1. P$\bar{3}$m1 MgAl$_2$C$_2$(0001)/Fm$\bar{3}$m Cs$_2$TeCl$_6$(110) interface: ML-r2SCAN+rVV10 with HSE06 band edges valence band discontinuity ΔE$_v$ (positive if higher in the film) 2.52 eV